Rough figures, taken from calculations and perturbed at random

According to approximate HSE06, interstitial Ca atoms carrying total charge +2 in C in Fd-3m (diamond-cubic, unpaired electrons: 2) (remark: In r2SCAN a form with the displaced host atom further from the guest, or the host further rearranged, lies up to 0.6 eV below the lowest compact form; If the spin changes on the way, to 0 unpaired electrons, the barrier in r2SCAN could be as low as 2.29 eV, or lower if opposite spins part; If the spin changes on the way, to 0 unpaired electrons, the barrier in HSE06 could be as low as 2.50 eV, or lower if opposite spins part) has a migration barrier (in all three dimensions) of 2.79 eV.
At the approximate HSE06 level, the 1NN complex of Al occupying one Si site with substitutional Al on the Si site in 4H-SiC in P63mc shows a binding energy (positive if they attract) (Fermi level at the valence band's top) of -0.06 eV.
At the approximate r2SCAN level, interstitial Cl atoms with charge -1 in Al2O3 in R-3c (corundum) (remark: In r2SCAN a form with the displaced host atom further from the guest, or the host further rearranged, lies up to 0.2 eV below the lowest compact form; The r2SCAN search in 270 sites also met a path whose top is at only about 0.8 eV) shows a rate-limiting migration barrier (in all three dimensions) of 1.54 eV.
According to approximate HSE06, As on Si's site next to Se on Si's site in diamond cubic Si in Fd-3m (remark: at or just beyond a band edge in HSE06) has a position of the +2/+1 level above the VBM of 0 eV.
At the approximate r2SCAN level, migration of interstitial copper in ZrO2 in P42/nmc (tetragonal, charge +1) (remark: r2SCAN's barrier changed by -1.79 eV from the smaller supercell to the larger, so it may not be converged in the cell's size; With this defect the whole of the smaller supercell can distort from the tetragonal structure, and fall in r2SCAN by 0.7 eV; The lowest form's or the saddle's largest moves, in the smaller cell and then in HSE06, add up to over 0.8 Å, so HSE06's value is less sure) shows a migration barrier (in all three dimensions) of 1.41 eV.
According to approximate HSE06, Li on Ga's site next to N on O's site in β-Ga2O3 (remark: Li_Ga–N_O(+5) has rearranged away from the named sites; the host may rearrange around Li_Ga–N_O(+5); Li_Ga–N_O(+5) may not be converged) has a fixed-charge binding energy for Li_Ga(+1) + N_O(+4) → Li_Ga–N_O(+5) of 4.06 eV.
At the approximate HSE06 level, Mg on the B site paired with a vacancy on the N site in c-BN (remark: v_N can rearrange into a lower defect) shows a charge-conserving binding energy for Mg_B(-1) + v_N(0) → Mg_B–v_N(-1) of 3.4 eV.
At the approximate r2SCAN level, Be migration by the vacancy mechanism in CdTe in F-43m (zinc-blende, on Cd's site, paired with a vacancy of Cd, charge -2) (remark: The lowest form's or the saddle's largest moves, in the smaller cell and then in HSE06, add up to over 0.8 Å, so HSE06's value is less sure) shows a migration enthalpy (in all three dimensions) of 1.44 eV.